To the reader: each result here is what a machine-learned model estimates the named functional would give, not a calculation or measurement. Some random noise has been added.

What does ML-r2SCAN give for the solute segregation energy (energy with the dopant at its preferred interface site less that with it in the semiconductor) of amorphous AlO1.29N0.14 on Si(001) with an interstitial Cr atom at the interface (remark: an idealized interface; a learned potential made the glass)? -0.13 eV.
For the bulk-to-interface transfer energy (dopant energy at the best interface site minus that in the semiconductor) of As occupying one Si site where AuCu meets Si(001) (remark: an idealized interface), ML-r2SCAN yields -0.77 eV.
Note that the ML-r2SCAN segregation energy (energy change on moving the dopant from inside the semiconductor to its most stable interface site) for the Pt3In/Si(001) heterointerface hosting one Al atom in place of a host Si atom (remark: an idealized interface) is -1.8 eV.
If ML-r2SCAN is used for the Hf interstitial where Lu3Si5 meets Ge(001) (remark: an idealized interface), the resulting segregation energy (minimum dopant energy over interface sites minus its energy within the semiconductor) is about -3.5 eV.
Method: ML-r2SCAN; property: bulk-to-interface segregation energy; structure: Bi substituting for Ge at the interface of Ge(111) with an overlayer of Er5Si3 (Mn5Si3 type) (remark: an idealized interface); value: -2.5 eV.
The segregation energy (best interface site versus semiconductor bulk, negative values favour pile-up) obtained with ML-r2SCAN for the Zn_i defect at the plane of contact between TiSi and Ge(110) (remark: an idealized interface) is -2.13 eV.
ML-r2SCAN segregation energy (best interface site versus semiconductor bulk, negative values favour pile-up) for one H atom in an interstitial position at the interface of Ge(001) with an overlayer of Pd (fcc) (remark: an idealized interface): -0.8 eV.
The ML-r2SCAN dopant segregation energy for a substitutional In atom at the interface between ScRu (relaxed from COD 1523180) and Si(111) (remark: an idealized interface) is -1.9 eV.
The value we adopt for the ML-r2SCAN segregation energy per atom (most stable interface position minus a position inside the semiconductor) of Mg substituting for Si placed at the VRh3 (relaxed from COD 1523066)-on-SiGe(001) interface (remark: an idealized interface) is -1.5 eV.
Entry for an interstitial Sc atom placed at the FeB4-on-Si(110) interface (remark: an idealized interface): ML-r2SCAN interfacial segregation energy = -1.96 eV.
Result for one As atom in place of a host Si atom at the SiGe3(001) face beneath a layer of amorphous Y0.8Ta0.2O1.7 (remark: an idealized interface; a learned potential made the glass), ML-r2SCAN level, segregation energy (negative when the best interface site is more stable than a site inside the semiconductor): -0.62 eV.
The energy of segregation (dopant at the optimal interface site minus dopant in the semiconductor) for substitutional Mg in the interfacial region of Lu3Si5/Ge(001) (remark: an idealized interface), according to ML-r2SCAN, is about -1.8 eV.
If you need the interface segregation energy for a single C interstitial at the boundary between Si(110) and a film of Ir2Si (remark: an idealized interface), ML-r2SCAN gives about -3.4 eV.
This section concerns the N interstitial at the junction of LuSi (CrB type) and SiGe(001) (remark: an idealized interface), whose segregation energy per atom (most stable interface position minus a position inside the semiconductor) in ML-r2SCAN is -2.1 eV.
